Estimates for ideal, clean interfaces

[ML-r²SCAN+rVV10] trigonal CaMg2Sb2(10-11) with a rhombohedral LiTaO3(11-20) overlayer: work of separation = 1.1 J/m²
[ML-r²SCAN+rVV10] cubic SrTiO3(110) with a bcc Mo(110) overlayer (remark: this method failed a lab check: work of separation): work of separation = 2 J/m²
[ML-r²SCAN+rVV10] orthorhombic Sr2Ta2O7(010) with a rhombohedral BiFeO3(11-20) overlayer: work of separation = 1.1 J/m²
[ML-r²SCAN+rVV10] orthorhombic GeSe(100) with a hexagonal Be(0001) overlayer (remark: this method failed a lab check: work of separation): work of separation = 0.6 J/m²
[ML-r²SCAN+rVV10] Y(0001) deposited on rhombohedral trifluoride-type AlF3(11−20) (remark: this method failed a lab check: a work of adhesion's change between two substrates): work of separation = 1.1 J/m²
[ML-r²SCAN+rVV10] trigonal Ti3O(10-11) with a Mn5Si3-type Y5Si3(10-10) overlayer: work of separation = 3.1 J/m²
[ML-r²SCAN+rVV10] cubic CuCl(110) with a hexagonal InN(10-10) overlayer: work of separation = 0.9 J/m²
[ML-r²SCAN+rVV10] tetragonal LaOBr(001) with an α-MoB(001) overlayer (remark: this method failed a lab check: work of separation): work of separation = 0.4 J/m²
[ML-r²SCAN+rVV10] hexagonal Zr5Al3C(10-10) with a bcc Nb(110) overlayer: work of separation = 4 J/m²
[ML-r²SCAN+rVV10] fcc Au(100) with a hexagonal NbN(10-12) overlayer: work of separation = 3.8 J/m²
[ML-r²SCAN+rVV10] rhombohedral LaCuO3(01-12) with a bcc Mo(100) overlayer: work of separation = 6 J/m²
[ML-r²SCAN+rVV10] cubic YNiBi(100) with a fcc Cu(111) overlayer (remark: this method failed a lab check: work of separation): work of separation = 2.1 J/m²
[ML-r²SCAN+rVV10] hexagonal ZrNi3(0001) with a body-centered tetragonal In(101) overlayer: work of separation = 2.8 J/m²
[ML-r²SCAN+rVV10] Cmmm Nb5B6(010) on I41/amd ScVO4(100) (remark: this method failed a lab check: work of separation): work of separation = 2.6 J/m²
[ML-r²SCAN+rVV10] P-3m1 Ta2C(01-11) on Pm-3m Ti3AlC(100): work of separation = 4.3 J/m²
[ML-r²SCAN+rVV10] orthorhombic FeP2(010) with a tetragonal HfO2(100) overlayer: work of separation = 1.6 J/m²